compound, space group, case, functional, remark, result
ZrSnO4, Cmmm, interstitial Pt, "an ML model of the study of a defect (r²SCAN, against HSE06's band edges)", further charges may be stable, "formation energy of the defect with the Fermi level at mid-gap, under growth conditions that favour it 3.03 eV"
Sr2CdSb2, Ibam, "vacant Sr site, growth conditions most conducive to defect formation", ML-r²SCAN+rVV10 with HSE06 band edges, further charges may be stable, formation energy with the Fermi level at midgap 1.03 eV
hafnium(IV) sulfide, R-3m, "F-on-S substitution, growth conditions most conducive to defect formation", ML-r²SCAN+rVV10 with HSE06 band edges, further charges may be stable, formation energy with the Fermi level at midgap 0.14 eV
Cu2BeSiS4, I-42m, "P-on-Si substitution, growth conditions most conducive to defect formation", ML-r²SCAN with HSE06 band edges, further charges may be stable, formation energy with the Fermi level at midgap 2.28 eV
K2Zn(H2P2O7)2·2H2O, P-1, "Al-on-Zn substitution, growth conditions most conducive to defect formation", ML-r²SCAN with HSE06 band edges, further charges may be stable, formation energy with the Fermi level at midgap 0.72 eV
PbHf2O5, C2/m, "Cl-on-O substitution, growth conditions most conducive to defect formation", ML-r²SCAN with HSE06 band edges, further charges may be stable, formation energy with the Fermi level at midgap 1.53 eV
CsNbB2O6, Pmn21, "N on Nb's site, in the growth that favours it most", ML-r²SCAN with HSE06 band edges, further charges may be stable, formation energy with the Fermi level at midgap 5.24 eV
InS2, C2/m, "C-on-S substitution, growth conditions most conducive to defect formation", ML-r²SCAN+rVV10 with HSE06 band edges, further charges may be stable, formation energy with the Fermi level at midgap 3.92 eV
Cs14TeRu7O14F32, Cm, "vacant F site, growth conditions most conducive to defect formation", ML-r²SCAN with HSE06 band edges, further charges may be stable, formation energy with the Fermi level at midgap 0.65 eV
calcium zirconium trioxide, R-3c, "vanadium-on-Zr substitution, growth conditions most conducive to defect formation", ML-r²SCAN with HSE06 band edges, further charges may be stable, formation energy with the Fermi level at midgap 0.65 eV
CaSc2S4, Pnma, "Cl-on-S substitution, growth conditions most conducive to defect formation", ML-r²SCAN with HSE06 band edges, further charges may be stable, formation energy with the Fermi level at midgap -0.29 eV
B5As3S3, Pna21, Ge on As's site, "an ML model of the study of a defect (r²SCAN+rVV10, against HSE06's band edges, with one trapped carrier's self-interaction removed)", further charges may be stable, "formation energy of the defect with the Fermi level at mid-gap, under growth conditions that favour it 0.71 eV"